ML estimates for possibly hypothetical materials (not first-principles results):

- Hf(0001) on BaO-ended BaSnO3(001) (cubic perovskite structure): ML-r²SCAN+rVV10 (remark: this method failed a lab check) work of separation 1.48 J m⁻²
- amorphous SiO2/HfO2 with a mixed-oxide dipole layer (75% B, 25% Be): ML-r²SCAN (remark: a learned potential made the glass; this method failed a lab check; the HfO2 is largely crystalline) ΔV_th -0.054 V
- interface of Ge0.90625Sn0.09375 with GaAs, pseudomorphic on In0.375Al0.625As(001): ML-HSE06 + spin-orbit coupling (remark: this method failed a lab check) E_c(GaAs) - E_c(Ge0.90625Sn0.09375) 0.16 eV
- Pb3Y2Sn3S12 (Pmc21): ML-r²SCAN+rVV10 hole effective mass 1.28 m0
- Ir1 Re1 Si4 (Cmmm): ML-r²SCAN E_form -0.37 eV/atom
- NbGe2/InAs(110) contact: ML-r²SCAN specific interfacial energy 1.16 J m⁻²
- interface of β-In0.5Ga1.5O3 with β-AlGaO3, pseudomorphic on β-Al0.5Ga1.5O3(001): an ML model of a dielectric-dependent hybrid + spin-orbit coupling (remark: this method failed a lab check) E_v(β-In0.5Ga1.5O3) - E_v(β-AlGaO3) 0.31 eV
- AgScSe2(10-12) (P-3m1)/NbSe2(0001) (P6_3/mmc) junction: ML-r²SCAN+rVV10 (remark: this method failed a lab check) work of separation 0.44 J m⁻²
- amorphous 27.7Y2O3–26.2Ta2O5–30.8GeO2–15.4SiO2 (mol%): ML-r²SCAN (remark: a learned potential made the glass) static dielectric constant ε_0 14.5
- Li2CdSiSe2S2 (C2), Li migration by the interstitial mechanism, charge: 1, path: the easiest: ML-HSE06 on a learned potential's paths E_mig 0.37 eV
- C15H12N4O (P-1): ML-r²SCAN+rVV10 electron band mass 6.5 m0
- interface of Ge with CdS0.5Se0.5, pseudomorphic on GaAs(001): ML-HSE06 + spin-orbit coupling (remark: this method failed a lab check) E_v(Ge) - E_v(CdS0.5Se0.5) 1.43 eV